Estimated by a model fitted to DFT

When the cubic MgPd(100)/trigonal Ti2O(10-10) interface is calculated with ML-predicted r2SCAN+rVV10, the W_sep is 4.14 J/m^2.
We ran ML-predicted r2SCAN+rVV10 on the hexagonal V2GaC(0001)/SiO2(100) (P41212) interface (remark: this method failed a lab check: work of separation) and found that its W_sep is 3.18 J/m^2.
We ran ML-predicted r2SCAN+rVV10 on the tetragonal Nb4N5(100)/cubic Al(100) interface and found that its W_sep is 1.95 J/m^2.
When the cubic LaZn(100)/cubic Cs2PtCl6(100) interface is calculated with ML-predicted r2SCAN+rVV10 (remark: this method failed a lab check: work of separation), the W_sep is 1.62 J/m^2.
When Pt(111) on WSi2(101) (molybdenum disilicide structure) is calculated with ML-predicted r2SCAN+rVV10 (remark: this method has passed no lab check, and failed one on pairs that react), the W_sep is 4.47 J/m^2.
We ran ML-predicted r2SCAN+rVV10 on the tetragonal ZnSnP2(110)/hexagonal CuScO2(11-20) interface and found that its W_sep is 0.92 J/m^2.
When R-3m LiCoO2(10-14) on P-43m Cu3VSe4(100) is calculated with ML-predicted r2SCAN+rVV10, the W_sep is 0.84 J/m^2.
We ran ML-predicted r2SCAN+rVV10 on In(101) on BeAl2O4(100) (olivine structure) (remark: this method failed a lab check: a work of adhesion's change between two substrates) and found that its W_sep is 1.12 J/m^2.
We ran ML-predicted r2SCAN+rVV10 on the tetragonal MoO2(101)/tetragonal Ti5Te4(110) interface and found that its W_sep is 1.43 J/m^2.
When the hexagonal Mo2GaC(10-10)/tetragonal CoSn2(110) interface is calculated with ML-predicted r2SCAN+rVV10, the W_sep is 1.8 J/m^2.
When the orthorhombic SrN6(113)/orthorhombic InGaN2(100) [wurtzite (11-20)] interface is calculated with ML-predicted r2SCAN+rVV10, the W_sep is 0.65 J/m^2.
We ran ML-predicted r2SCAN+rVV10 on the tetragonal Pt3Ge(101)/orthorhombic Co2Si(001) interface and found that its W_sep is 3.64 J/m^2.
When the TiSi2(001) (Fddd)/tetragonal K2MgH4(001) interface is calculated with ML-predicted r2SCAN+rVV10 (remark: this method failed a lab check: work of separation), the W_sep is 0.75 J/m^2.
We ran ML-predicted r2SCAN+rVV10 on the tetragonal TaAs(101)/trigonal HfTe2(0001) interface and found that its W_sep is 0.36 J/m^2.
When the cubic LaRu2(111)/orthorhombic GdAlO3(110) interface is calculated with ML-predicted r2SCAN+rVV10 (remark: this method failed a lab check: work of separation), the W_sep is 2.15 J/m^2.
When the cubic V3Si(100)/W(110) (Im-3m) interface is calculated with ML-predicted r2SCAN+rVV10, the W_sep is 5.21 J/m^2.